Calculated results with some random noise added

| crystal | space group | system | method | remark | result |
|---|---|---|---|---|---|
| α-Al2O3 | - | Cl on O's site next to a vacancy of Al | approximate HSE06 | Cl_O–v_Al(+2) can rearrange into a lower defect; Cl_O–v_Al can rearrange into a lower defect; the host may rearrange around v_Al(+1); v_Al can rearrange into a lower defect | charge-conserving binding energy for Cl_O(+1) + v_Al(+1) → Cl_O–v_Al(+2) 2.92 eV |
| α-quartz SiO2 | P3221 | N_O-V_O pair | approximate HSE06 | N_O–v_O(+1) has rearranged away from the named sites | association energy for N_O(0) + v_O(+1) → N_O–v_O(+1) 3.61 eV |
| cubic CaF2 | - | Y on Ca's site next to interstitial H | approximate HSE06 | - | stabilization energy of the pair in Y_Ca(+1) + H_i(-1) → Y_Ca–H_i(0) 0.44 eV |
| litharge-type SnO | - | vacant Sn site beside F at an O site | approximate HSE06 | - | binding energy (positive if they attract) (Fermi level at mid-gap) 1.02 eV |
| HfO2 | - | +3 state of diffusing In interstitials, polar orthorhombic | approximate HSE06 | r2SCAN's barrier changed by +0.53 eV from the smaller supercell to the larger, so it may not be converged in the cell's size | migration barrier (along [0 0 1]) 2.45 eV |
| Hf0.5Zr0.5O2 in hafnia's polar orthorhombic form, with Hf and Zr in alternate (001) planes | - | single H interstitial immediately neighbouring the H interstitial | approximate HSE06 | - | stabilization energy of the pair in H_i(-1) + H_i(-1) → H_i–H_i(-2) 0.61 eV |
| ZrO2 | - | H atom at an interstitial site carrying total charge +1, tetragonal | approximate r2SCAN | - | activation energy for migration (in all three dimensions) 0.19 eV |
| diamond cubic Si | - | Si vacancy beside a V_Si vacancy | approximate HSE06 | - | +1/0 level below the conduction band minimum 0.8 eV |
| β-Ga2O3 | - | N on O's site next to Zn on Ga's site | approximate HSE06 | - | thermodynamic -1/-2 level above the valence band 2.88 eV |
| anatase TiO2 | - | nearest-neighbour pair of the H_i defect and one Y atom in place of a host Ti atom | approximate HSE06 | - | reaction energy gain for Y_Ti(-1) + H_i(+1) → Y_Ti–H_i(0) -0.2 eV |
| GaP | - | Ta on interstitial sites carrying total charge +2, zinc-blende, unpaired electrons: 3 | approximate r2SCAN | If the spin changes on the way, to 1 unpaired electrons, the barrier in r2SCAN could be as low as 1.89 eV; If the spin changes on the way, to 1 unpaired electrons, the barrier in HSE06 could be as low as 2.06 eV | activation energy for migration (in all three dimensions) 2.13 eV |
| Ge | Fd-3m | interstitial phosphorus diffusion, diamond-cubic, charge +1 | approximate r2SCAN | - | migration enthalpy (in all three dimensions) 0.74 eV |
| InGaZnO4 | - | +4 state of Hf atom at an interstitial site, ordered crystalline | approximate HSE06 | In r2SCAN a form with the displaced host atom further from the guest, or the host further rearranged, lies up to 0.9 eV below the lowest compact form | diffusion barrier (along [0 1 0]) 1.14 eV |
| HfSiO4 | I41/amd | V_Hf vacancy paired with a missing O atom | approximate HSE06 | the host may rearrange around v_Hf–v_O(+3); v_Hf–v_O(+3) may not be converged; the host may rearrange around v_Hf(+1) | binding energy (positive if they attract) (v_Hf(+1) + v_O(+2) → v_Hf–v_O(+3)) 1.23 eV |
| BN | F-43m | Be on B's site next to C on B's site | approximate HSE06 | - | energy gain upon Be_B(-1) + C_B(+1) → Be_B–C_B(0) 0.56 eV |
| 4H-SiC | - | complex of O replacing a C atom and Si substituting for C | approximate HSE06 | - | binding energy, neutral complex from neutral partners 1.15 eV |